Machine-learning estimates, not calculations

zincite (zinc(II) oxide), Sn-for-Zn substitution adjacent to an interstitial C atom by estimated hybrid DFT (HSE06) (remark: shallow levels aren't counted) -> (0/2+) thermodynamic transition level above the valence band edge 2.08 eV
tetragonal rutile stannic oxide, Ga-for-Sn substitution adjacent to a Na-for-Sn substitution by surrogate hybrid DFT (HSE06) (remark: shallow levels aren't counted) -> (3−/2−) thermodynamic transition level above the valence band edge 1.87 eV